* SiS2 (silicon(IV) sulfide) (#122), Al substitutional on Si: an ML model of the study of a defect (r2SCAN, against HSE06's band edges) (remark: further charges may be stable) defect's formation energy in mid-gap, under the growth that favours it 0.00 eV
* NaPrTe2 (sodium praseodymium telluride) (#227), Mg substitutional on Pr, in the growth that favours it most: ML-r2SCAN+rVV10 with HSE06 band edges (remark: further charges may be stable) formation energy with Fermi level in mid gap 0.46 eV
* ordered Sn0.875Ge0.125O2 (#71), In substitutional on Ge: an ML model of the study of a defect (r2SCAN, against HSE06's band edges, with one trapped carrier's self-interaction removed) (remark: further charges may be stable) defect's formation energy in mid-gap, under the growth that favours it 1.64 eV
* Ca4As2Se (#122), antisite As on the Ca sublattice, in the growth that favours it most: ML-r2SCAN with HSE06 band edges (remark: further charges may be stable) formation energy with Fermi level in mid gap 1.84 eV
* Cu2SiTe2Se (Cmc21), interstitial H: an ML model of the study of a defect (r2SCAN+rVV10, against HSE06's band edges) (remark: further charges may be stable) defect's formation energy in mid-gap, under the growth that favours it 1.09 eV
* Ba2GeSb4S10 (P42/mbc), Pt on Ba's site, in the growth that favours it most: ML-r2SCAN+rVV10 with HSE06 band edges (remark: further charges may be stable) formation energy with Fermi level in mid gap 1.85 eV
* Mg2BeCd2HgSe3S3 (#4), S vacancy, in the growth that favours it most: ML-r2SCAN with HSE06 band edges (remark: further charges may be stable) formation energy with Fermi level in mid gap 1.75 eV
* SrMgIn2O5 (strontium magnesium indium oxide) (#14), Sr vacancy, in the growth that favours it most: ML-r2SCAN with HSE06 band edges (remark: further charges may be stable) formation energy with Fermi level in mid gap 2.42 eV
* high-barium disilicate, Au substitutional on Si, in the growth that favours it most: ML-r2SCAN with HSE06 band edges (remark: further charges may be stable) formation energy with Fermi level in mid gap 3.48 eV
* SrTiO3 (strontium titanium oxide) (#221), Cu interstitial: an ML model of the study of a defect (r2SCAN, against HSE06's band edges) (remark: further charges may be stable) defect's formation energy in mid-gap, under the growth that favours it 2.65 eV
* KSr5MoAs2S4 (P-3), interstitial H, in the growth that favours it most: ML-r2SCAN with HSE06 band edges (remark: further charges may be stable) formation energy with Fermi level in mid gap 0.93 eV
* Cu2InGaO4 (P-3m1), F on O's site, in the growth that favours it most: ML-r2SCAN with HSE06 band edges (remark: further charges may be stable) formation energy with Fermi level in mid gap 1.20 eV
* double perovskite lanthanum zinc titanate, F substitutional on O, in the growth that favours it most: ML-r2SCAN with HSE06 band edges (remark: further charges may be stable) formation energy with Fermi level in mid gap 0.01 eV
* MgAl2S4 (magnesium thioaluminate) (#62), S vacancy, in the growth that favours it most: ML-r2SCAN with HSE06 band edges (remark: further charges may be stable) formation energy with Fermi level in mid gap 1.18 eV
* ZrF4 (zirconium fluoride) (#14), O substitutional on F, in the growth that favours it most: ML-r2SCAN with HSE06 band edges (remark: further charges may be stable) formation energy with Fermi level in mid gap 1.37 eV
* Pb3ZrTi2O9 (Pmm2), Al on Zr's site, in the growth that favours it most: ML-r2SCAN with HSE06 band edges (remark: further charges may be stable) formation energy with Fermi level in mid gap 0.02 eV